compound  symmetry  case  method  remark  transition level above valence band (0/-1) [eV]
ScSbS3  R3m, rhombohedral  substitutional Sn impurity at the Sb site (SnSb)  ML-r²SCAN+rVV10 with HSE06 band edges  further charges may be stable  0.2
TmMoO4F  C2/m, monoclinic  substitutional Ta impurity at the Mo site (TaMo)  ML-HSE06  further charges may be stable; 4f levels left out  1.5
TeSe5  C2  Br on Se's site  ML-r²SCAN+rVV10 with HSE06 band edges  further charges may be stable  1.0
BaMg(CO3)2  Pmc21, orthorhombic  missing O atom (VO)  ML-r²SCAN with HSE06 band edges  further charges may be stable  5.7